Formula; Theory; Remark; Work of separation [J/m²]
two-layer ITe2; ML-r2SCAN+rVV10; this method failed a lab check; 0.300
two-layer CaI2(H2O)2; ML-r2SCAN+rVV10; this method failed a lab check; 0.326
two-layer Sb2S3; ML-r2SCAN+rVV10; this method failed a lab check; 0.291
two-layer AuTeO; ML-r2SCAN+rVV10; this method failed a lab check; 0.450
two-layer AlRhTe4; ML-r2SCAN+rVV10; this method failed a lab check; 0.391
two-layer NiS2; ML-r2SCAN+rVV10; this method failed a lab check; 0.448
two-layer BiOI; ML-r2SCAN+rVV10; this method failed a lab check; 0.270
two-layer Hf5P2S4; ML-r2SCAN+rVV10; this method failed a lab check; 0.386
two-layer MoMnSeO6; ML-r2SCAN+rVV10; this method failed a lab check; 0.473
two-layer CrSCl; ML-r2SCAN+rVV10; this method failed a lab check; 0.237
two-layer RbNH3Br; ML-r2SCAN+rVV10; this method failed a lab check; 0.340
two-layer P2S2O; ML-r2SCAN+rVV10; this method failed a lab check; 0.236
two-layer CoCl3; ML-r2SCAN+rVV10; this method failed a lab check; 0.208
two-layer TaSe3; ML-r2SCAN+rVV10; this method failed a lab check; 0.381
two-layer MgGaSe3; ML-r2SCAN+rVV10; this method failed a lab check; 0.264
two-layer Ta2Pd3Te5; ML-r2SCAN+rVV10; this method failed a lab check; 0.355